The numbers that follow are not calculations or measurements: all are machine-learned estimates of what the specified method would give. Some random noise has been added.

With exchange and correlation described by ML-estimated HSE06, the binding energy (cost of moving the two defects far apart, all species neutral) for a defect pair in SiGe, ordered as zinc blende (the real alloy is random) with N at a site normally held by Ge next to the Mn_i defect is 1.8 eV.
Question: For the In2SeV cluster in Si, what is the total binding energy (fully separated minus clustered, neutral charge states throughout) in ML-estimated HSE06? Answer: about 5.9 eV.
Entry for Al on the Si sublattice at the interface between Mg and SiGe(001) (remark: an idealized interface): ML-estimated r2SCAN best-site segregation energy (interface minus semiconductor interior) = -2.00 eV.
The ML-estimated r2SCAN number for the work of separation after relaxation of the Ru(0001)/C-ended ζ-Fe2N-type W2C(110) interface with Al impurities at 2.5e14 cm⁻² (remark: not checked against measurements) is 3.3 J/m2.
For the Pd interstitial adjacent to the N_i defect in bulk 2H-WSe2, we find the ML-estimated HSE06 binding energy (separated minus paired, all defects neutral) to be about 0.8 eV.
Evaluating the relaxed work of separation (impurity left on the energetically preferred surface) for Pd(111) in contact with α-cristobalite-type SiO2(101) across an interface containing 11.0 F atoms per square nanometre (remark: this method failed a lab check: a work of adhesion's change between two substrates) with ML-estimated r2SCAN+rVV10 gives 0.8 J/m2.
Going by ML-estimated HSE06, the pair binding energy for the nearest-neighbour configuration of Nb at a site normally held by Ca and Mn on the Ca sublattice in fluorite CaF2 (remark: all defects neutral) should be about 1.2 eV.
ML-estimated HSE06 | a monovacancy with two Be and one S substituted in its first shell in germanium | total binding energy (neutral cluster relative to all its separate neutral parts, positive if bound) | about 3.5 eV
Question: For the nearest-neighbour pair of Se on the O sublattice and the H_O substitutional defect in rock-salt MgO, what is the defect binding energy (pair and separate parts all uncharged, positive means bound) in ML-estimated HSE06? Answer: 0.31 eV.
For the pair binding energy of a single Ti interstitial adjacent to the S interstitial in In2O3 (Ia-3) (remark: all defects neutral), ML-estimated HSE06 yields 3.61 eV.
